Estimates, from a fitted model

Columns: ML-estimated static dielectric constant; ML-estimated Debye temperature θ_D [K]; ML-estimated Young's modulus [GPa]; ML-estimated modulus of compression [gigapascals]
Rb$_3$NaO$_2$ = 10.7 200 30 29.4
SrF$_{1.2}$Cl$_{0.8}$ = 7.5 320 69 57
NbTiHoO$_6$ = 25.6 480 180 158
Co$_2$O$_3$ = 12.6 620 290 236
SnSm2S4 = 31.2 270 80 69
TaTiNdS$_6$ = 41.4 280 73 60
NiKBr$_3$ = 6.5 160 23 19.5
AlNa$_4$SbO$_6$ = 9.6 540 130 91
Ba$_{0.43}$Sr$_{0.57}$GeO$_3$ = 11.2 380 110 79
PbTi$_{0.71}$Sn$_{0.29}$O$_3$ = 378 300 110 87
MgPO$_3$ = 6.5 600 140 100
Nd$_2$Nb$_2$SrO$_9$ = 31.5 420 160 123
cubic Na$_{0.62}$Ag$_{1.38}$MoO$_4$ (Fd-3m, cubic) = 8.8 240 45 64
TiZnSe3 = 30.7 230 55 42.9
SmSb0.04Sc0.96O3 = 24.5 510 220 177
Ir$_2$Y$_5$O$_{12}$ = 16.1 420 180 163
Te4Sb2O11 = 16.3 260 67 39.5
MnCl$_3$ = 5.7 210 25 15.3
GdSmS$_3$ = 20.7 280 90 80
NiBrF = 5.1 240 49 34.1
Y2HfO2Se3 (Pnma) = 18.9 280 110 89
Sm$_2$Ba$_6$Ge$_4$O$_{17}$ = 15.0 360 110 93
InSr$_2$IO$_3$ = 14.2 280 80 67
W$_2$NbGdSr$_2$O$_{12}$ = 16.7 360 120 119
CeCo3Te6 = 24.3 250 90 67
Nd3Si2BrO8 = 12.3 410 140 117
NbGdSr$_2$S$_6$ = 27.9 290 79 67
NbSmCa$_2$O$_6$ = 28.5 480 180 140
Zr0.92Ti0.08Br2.87 (P63/mcm) = 8.3 150 24 16.5
Na$_4$HN = 9.6 370 40 25.6
Sn(SbF6)2 = 7.3 230 35 19.5